# Learned estimates of DFT results for materials that may not exist

Calculations on Pa-3 MgTe2(110) on P21/m ZrS3(001) with ML-r2SCAN+rVV10 with HSE06 band edges yield a VBM of MgTe2 relative to ZrS3 of 1.3 eV.

Calculations on the F-43m GaSb(110)/F-43m SiC(111)B interface with ML-r2SCAN+rVV10 with HSE06 band edges yield a VBM of GaSb relative to SiC of 1.4 eV.